Estimates, from a fitted model

For each compound: ML-estimated bulk modulus B [GPa]; ML-estimated average atomic volume [Å³]; ML-estimated Debye characteristic temperature [K]; ML-estimated thermal conductivity κ [W m⁻¹ K⁻¹]; ML-estimated thermal expansion coefficient [10⁻⁶ K⁻¹]
Mg2MnReO6 159, 10.53, 510, 3.78, 8.8
I4/mmm BaFe2As0.87P1.13 76, 19.04, 350, 3.11, 11.9
Sr9Ru6H2 34.2, 28.2, 170, 5.8, 19.3
NbB12 241, 7.60, 990, 49.1, 6.5
VNi 187, 12.13, 450, 36.9, 10.6
Mg(SbSe3)2 36.1, 25.7, 200, 1.28, 15.4
Cu1.746Co0.054S 86, 15.38, 270, 1.17, 15.6
Ce0.92Pr0.08Sb 68, 33.0, 210, 1.80, 11.5
Pr5NaO8 120, 15.13, 380, 1.63, 13.1
Au2S3 30.5, 21.8, 160, 3.08, 15.8
F-43m NdSe8Ti4 73, 21.5, 270, 0.89, 13.7
TbAlGe4 79, 19.60, 300, 14.6, 13.7
W2Ce2C 112, 19.76, 220, 6.9, 5.9
CaFeSbF 65, 18.57, 290, 2.51, 18.6
CaGe(SiO3)3 140, 12.02, 630, 3.17, 3.3
AgRe 183, 15.99, 290, 41.5, 9.0